Machine-learning estimates, not calculations

At the ML-predicted HSE06 level, a pair made of a substitutional Nb impurity at the Zr site and a substitutional Ti impurity at the Zr site in baddeleyite (ZrO₂) shows a binding energy (positive if they attract) (Fermi level at mid-gap) of 0.09 eV.
At the ML-HSE06 level, a pair made of a substitutional Mn impurity at the B site and a B vacancy in BN (space group F-43m) shows a binding energy (positive if they attract) (Mn_B(-1) + v_B(-2) → Mn_B–v_B(-3)) of 1.2 eV.
At the ML-predicted HSE06 level, a pair made of a substitutional Na impurity at the Ce site and Cl in an interstitial position in fluorite CeO₂ shows a binding energy (positive if they attract) (Na_Ce(-3) + Cl_i(0) → Na_Ce–Cl_i(-3)) of 1 eV.
At the ML-predicted HSE06 level, N on Si's site next to interstitial Na in diamond cubic Si (space group Fd-3m) shows a binding energy (positive if they attract) (Fermi level at the conduction band's bottom) of 1.16 eV.
At the ML-HSE06 level, P on Sn's site next to a vacancy of Sn in rutile SnO2 (space group P42/mnm) shows a binding energy (positive if they attract) (P_Sn(+1) + v_Sn(-3) → P_Sn–v_Sn(-2)) of 2.23 eV.
According to surrogate HSE06, a pair made of a substitutional F impurity at the O site and Cu in an interstitial position in α-Al₂O₃ has a binding energy (positive if they attract) (F_O(+1) + Cu_i(+1) → F_O–Cu_i(+2)) of -0.23 eV.
According to estimated HSE06, Ag on W's site next to P on Se's site in 2H-WSe2 (space group P63/mmc) has a binding energy (positive if they attract) (between neutral defects) of 0.8 eV.
According to ML-estimated HSE06, a pair made of a substitutional C impurity at the O site and a substitutional Sc impurity at the Si site in alpha-quartz SiO₂ has a binding energy (positive if they attract) (between neutral defects) of 2.56 eV.